Estimated by a model fitted to DFT

ML-HSE06 predicts that substitutional Ti on the Hf site complexed with an interstitial Na atom in m-HfO2 (remark: shallow levels aren't counted) has a (2+/1+) level relative to the valence band maximum of 0.23 eV.
surrogate HSE06 predicts that substitutional Ge on the Si site complexed with an interstitial Ni atom in 4H-SiC (P6_3mc) (remark: shallow levels aren't counted) has a (1+/0) level relative to the valence band maximum of 1.03 eV.